Rough figures, taken from calculations and perturbed at random

[approximate hybrid DFT (HSE06)] C-type Y2O3, (F(O)–Vac(O)) defect complex: E_b (positive if bound) for F(O)^{1+} + Vac(O)^{1+} → (F(O)-Vac(O))^{2+} = 0.28 eV
[approximate hybrid DFT (HSE06)] 3C-SiC, (B(C)–B(Si)) defect complex: E_b (positive if bound) for Fermi energy at mid-gap = 0.79 eV
[approximate hybrid DFT (HSE06)] ferroelectric orthorhombic HfO2, (Al(Hf)–Zr(Hf)) defect complex: E_b (positive if bound) for neutral pair from neutral constituents = -0.05 eV
[approximate hybrid DFT (HSE06)] CuAu-I ordered InGaAs2 (P-4m2), Si on In's site next to a vacancy of As, an ordered alloy (remark: the host may rearrange around Si_In–v_As(0)): E_b (positive if bound) for Si(In)^{1+} + Vac(As)^{1+} + 2 e⁻ → (Si(In)-Vac(As))^{0} = -0.02 eV
[approximate hybrid DFT (HSE06)] zinc-blende SiGe, (Ga(Si)–P(Ge)) defect complex, an ordered alloy: E_b (positive if bound) for neutral pair from neutral constituents = 1.5 eV
[approximate hybrid DFT (HSE06)] corundum (Al2O3), (N(O)–N(O)) defect complex (remark: the host may rearrange around N_O–N_O(+3)): E_b (positive if bound) for N(O)^{1+} + N(O)^{2+} → (N(O)-N(O))^{3+} = 2.74 eV
[approximate hybrid DFT (HSE06)] C (Fd-3m), As on C's site next to a vacancy of C: E_b (positive if bound) for As(C)^{1+} + Vac(C)^{0} → (As(C)-Vac(C))^{1+} = 5.65 eV
[approximate hybrid DFT (HSE06)] wurtzite GaN (#186), (Ge(Ga)–Li(Ga)) defect complex: E_b (positive if bound) for neutral pair from neutral constituents = 3.17 eV
[approximate hybrid DFT (HSE06)] sinoite (Si2N2O), (B(Si)–F(O)) defect complex (remark: B_Si–F_O(-2) is lower with its parts further apart; the host may rearrange around B_Si–F_O(-2)): E_b (positive if bound) for B(Si)^{1-} + F(O)^{1-} → (B(Si)-F(O))^{2-} = -1.58 eV
[approximate hybrid DFT (HSE06)] monoclinic Ga1 In1 O4 Zn1 (#10), (N(O)–N(O)) defect complex, an ordered alloy: E_b (positive if bound) for N(O)^{1-} + N(O)^{1-} → (N(O)-N(O))^{2-} = 0.1 eV
[approximate hybrid DFT (HSE06)] zinc-blende GaAs (#216), (C(As)–Ga(As)) defect complex: E_b (positive if bound) for C(As)^{1-} + Ga(As)^{1+} → (C(As)-Ga(As))^{0} = 0.61 eV
[approximate hybrid DFT (HSE06)] quartz (SiO2) (#154), (C(O)–F(i)) defect complex (remark: C_O–F_i can rearrange into a lower defect; F_i can rearrange into a lower defect): E_b (positive if bound) for C(O)^{0} + F(i)^{0} → (C(O)-F(i))^{0} = 4.28 eV
[approximate hybrid DFT (HSE06)] HfZrO4 (Pc), Y on Hf's site next to interstitial H, an ordered alloy: E_b (positive if bound) for Y(Hf)^{0} + H(i)^{1+} → (Y(Hf)-H(i))^{1+} = 0.45 eV
[approximate hybrid DFT (HSE06)] zinc-blende InP (F-43m), Mg on In's site next to Zn on In's site: E_b (positive if bound) for neutral pair from neutral constituents = -0.23 eV
[approximate hybrid DFT (HSE06)] rutile TiO2 (P42/mnm), Al on Ti's site next to F on O's site (remark: sensitive to the host's soft mode): E_b (positive if bound) for Al(Ti)^{1-} + F(O)^{1+} → (Al(Ti)-F(O))^{0} = 0.17 eV
[approximate hybrid DFT (HSE06)] wurtzite AlN (#186), (Y(Al)–Y(Al)) defect complex: E_b (positive if bound) for neutral pair from neutral constituents = -0.05 eV
[approximate hybrid DFT (HSE06)] 2H-MoS2 (#194), (F(S)–F(S)) defect complex: E_b (positive if bound) for F(S)^{1-} + F(S)^{0} → (F(S)-F(S))^{1-} = 0.38 eV
[approximate hybrid DFT (HSE06)] diamond-cubic Ge (#227), (Si(Ge)–O(i)) defect complex: E_b (positive if bound) for Si(Ge)^{0} + O(i)^{0} → (Si(Ge)-O(i))^{0} = 1.04 eV
[approximate hybrid DFT (HSE06)] beta-Ga2O3, (F(O)–Vac(Ga)) defect complex (remark: the host may rearrange around v_Ga(-2); v_Ga can rearrange into a lower defect): E_b (positive if bound) for F(O)^{1+} + Vac(Ga)^{2-} → (F(O)-Vac(Ga))^{1-} = 2 eV
[approximate hybrid DFT (HSE06)] h-BN (#194), (Si(B)–H(i)) defect complex: E_b (positive if bound) for neutral pair from neutral constituents = 4.15 eV
[approximate hybrid DFT (HSE06)] 2H-WSe2, (N(Se)–Ta(W)) defect complex: E_b (positive if bound) for Fermi energy at mid-gap = -0.54 eV
[approximate hybrid DFT (HSE06)] Si-I, (C(Si)–Pt(Si)) defect complex: E_b (positive if bound) for Fermi energy at mid-gap = 0.68 eV
[approximate hybrid DFT (HSE06)] zircon-type ZrSiO4, (F(O)–N(O)) defect complex (remark: F_O–N_O(+5) may not be converged; the host may rearrange around F_O–N_O(+5); the host may rearrange around N_O(+4)): E_b (positive if bound) for F(O)^{1+} + N(O)^{4+} → (F(O)-N(O))^{5+} = -0.79 eV
[approximate hybrid DFT (HSE06)] zinc-blende GaSb (F-43m), Zn on Ga's site next to a vacancy of Sb (remark: v_Sb can rearrange into a lower defect): E_b (positive if bound) for Zn(Ga)^{1-} + Vac(Sb)^{1+} + 2 h⁺ → (Zn(Ga)-Vac(Sb))^{2+} = 1.03 eV